Machine-learning estimates, not calculations

crystal, space group, system, functional, remark, result
hexagonal GaN, -, one C atom in place of a host N atom next to an extra F atom between lattice sites, surrogate HSE06, -, stabilization energy of the pair in C_N(+1) + F_i(+1) → C_N–F_i(+2) 2.68 eV
GaP, -, "Nb_Ga–V_Ga pair [-1], zinc-blende", ML-estimated r2SCAN, -, diffusion barrier 2.2 eV
InGaZnO4, P2/m, "W on Ga's site next to Y on Ga's site, an ordered alloy", ML-estimated HSE06, -, charge-conserving binding energy for W_Ga(+2) + Y_Ga(0) → W_Ga–Y_Ga(+2) 0.15 eV
BN, F-43m, tantalum replacing a boron atom paired with a potassium atom at an interstitial site, estimated HSE06, -, binding energy (positive if they attract) (Fermi level at the conduction band's bottom) 2.09 eV
alpha-Al2O3, -, nearest-neighbour pair of the Mg-on-Al substitution and a single Se atom replacing O, ML-predicted HSE06, shallow levels aren't counted, location of ε(+1/0) above the valence band edge 1.86 eV
wurtzite AlN, -, Be on Al's site next to Fe on Al's site, estimated HSE06, shallow levels aren't counted, position of the +1/0 level above the VBM 0.27 eV
4H-SiC, P63mc, single Ca atom replacing Si next to Be substituting for Si, ML-predicted HSE06, -, energy released by the reaction Be_Si(-2) + Ca_Si(-1) → Be_Si–Ca_Si(-3) -0.09 eV
ceria (CeO2), Fm-3m, complex of Mn replacing a Ce atom and a Cl atom at an interstitial site, ML-HSE06, -, binding energy (positive if they attract) (Mn_Ce(-2) + Cl_i(+1) → Mn_Ce–Cl_i(-1)) 1.45 eV